Surrogate-model predictions

| Compound | Method | Remark | Interface separation energy [J m⁻²] |
|---|---|---|---|
| MAX-phase Ti<sub>2</sub>GaN(0001)/tetragonal Zr<sub>5</sub>Te<sub>4</sub>(100) | ML-r²SCAN+rVV10 | - | 2.02 |
| Fm-3m VN(100) on Pnnm PtGe2(110) | ML-r²SCAN+rVV10 | - | 1.17 |
| cubic GaSb(100)/cubic SrSe(100) | ML-r²SCAN+rVV10 | - | 0.61 |
| tetragonal Ti<sub>2</sub>N(110)/body-centered tetragonal In(110) | ML-r²SCAN+rVV10 | - | 3.12 |
| Pnma PtSi(011) on P4/mbm Hf3Si2(100) | ML-r²SCAN+rVV10 | - | 3.34 |
| tetragonal TiAl(101)/fluorite-type NiSi<sub>2</sub>(111) | ML-r²SCAN+rVV10 | - | 2.88 |
| L10 MnPt(110)/tetragonal Y<sub>2</sub>BiO<sub>2</sub>(103) | ML-r²SCAN+rVV10 | - | 1.8 |
| hexagonal Nb<sub>5</sub>N<sub>6</sub>(10-12)/cubic Ir(100) | ML-r²SCAN+rVV10 | - | 3.47 |
| L12 Ni<sub>3</sub>Si(100)/tetragonal YSi<sub>2</sub>(001) | ML-r²SCAN+rVV10 | - | 4.42 |
| hexagonal SrAg<sub>5</sub>(11-21)/hexagonal Nb<sub>3</sub>Se<sub>4</sub>(10-10) | ML-r²SCAN+rVV10 | - | 1.21 |
| α-Ga(100)/rutile IrO<sub>2</sub>(101) | ML-r²SCAN+rVV10 | - | 2.68 |
| MAX-phase Ti<sub>2</sub>AlN(0001)/tetragonal AgAlSe<sub>2</sub>(103) | ML-r²SCAN+rVV10 | this method failed a lab check: work of separation | 2.77 |
| rock-salt TbTe(100)/cubic Sc<sub>2</sub>O<sub>3</sub>(100) | ML-r²SCAN+rVV10 | this method failed a lab check: work of separation | 1.17 |
| P-62m SrAs(10-10) on F-43m TiPtGe(110) | ML-r²SCAN+rVV10 | - | 2.11 |
| L12 Ni<sub>3</sub>Si(111)/hexagonal Tb(10-11) | ML-r²SCAN+rVV10 | - | 3.37 |
| rhombohedral RhF<sub>3</sub>(10-14)/rock-salt NaH(100) | ML-r²SCAN+rVV10 | - | 3.07 |